According to ML-r2SCAN+rVV10 with HSE06 band edges, Pm-3m HfRu(110) on C2/c GdNbO4(010) (remark: this method failed a lab check; 4f levels left out) has a barrier height ΦBn of 0.74 eV.
According to ML-r2SCAN+rVV10 with HSE06 band edges, fcc Pd(100) on top of monoclinic Lu2WO6(001) (remark: this method failed a lab check) has a barrier height ΦBn of 1.55 eV.
According to ML-r2SCAN+rVV10 with HSE06 band edges, L21 Co2FeAl(110) on top of tetragonal RbAlF4(001) (remark: this method failed a lab check) has a barrier height ΦBn of 5.57 eV.
At the ML-r2SCAN+rVV10 with HSE06 band edges level, C2/m Nb2Se(100) on P21/m ZrSe3(001) (remark: this method failed a lab check) shows a barrier height ΦBn of 0.21 eV.